{"compound": "scandium indium antimonide (ScIn₂Sb)", "space_group": "Cmcm, no. 63", "method": "ML-r2SCAN+rVV10", "modulus of elasticity [GPa]": 55}
{"compound": "magnesium antimonide (MgSb₂)", "space_group": "P2₁/c, no. 14", "method": "ML-r2SCAN+rVV10", "modulus of elasticity [GPa]": 39.5}
{"compound": "Ti3CZr", "space_group": "Pm-3m", "method": "ML-r2SCAN+rVV10", "modulus of elasticity [GPa]": 173}
{"compound": "La-Ni-Co compound La₂NiCo₂", "space_group": "C2/m, no. 12", "method": "ML-r²SCAN", "modulus of elasticity [GPa]": 50}